{"formula": "La25Co2Ge7W6", "sg": "P3m1, trigonal", "xc": "ML-r²SCAN", "magnetisation μ0M [T]": 0.02}